ML estimates for known or invented materials

formula  space group  case  theory  heat of solution from its element [eV]
As  P63/mmc  dilute P solute on As's site  ML-r2SCAN+rVV10  -0.16
bcc W  -  single barium impurity atom  ML-DFT (r2SCAN)  7.27
body-centered cubic Mo  -  single tin impurity atom  ML-DFT (r2SCAN)  0.58
Be  Fm-3m, no. 225  single antimony impurity atom  ML-DFT (r2SCAN)  3.43